Estimates, from a fitted model

For each compound: ML-estimated formation enthalpy [eV/atom]; ML-estimated bulk modulus K [gigapascals]
Er₂Hg: -0.44, 67
CsGaI₄: -1.05, 9.8
MgH₂SeO₅: -1.51, 47.9
ZrN₀.₇₉₁₂C₀.₀₆₈₈: -1.80, 220
Cs₃AlH₆: -0.33, 13.6
BaSe2O4: -1.71, 33.9
NbO₃: -2.63, 108
CsP3O5: -2.18, 19.4
Tl2Co3I2Br9: -0.63, 13.6
Co4In: 0.02, 155
KEuBr4: -2.03, 15.6
LaSbO₄: -2.67, 111
LuBr₃: -2.12, 17.7
LaGe₂: -0.71, 71
Mn₁.₅Cu₁.₅N₁.₉₅: -0.16, 129
Bi₄Co: 0.07, 44.1
Ti1.87Al0.13: -0.07, 105
TiCe₂: -0.06, 34.2
IrO3: -0.60, 129
Na₃RuO₄: -1.61, 66
P0.99Sb0.01: -0.02, 26.0
YbF₂: -4.04, 84
ZrBr₂.₅₈₃I₀.₂₈₇: -1.58, 16.2
KRb₂LaCl₆: -2.43, 16.0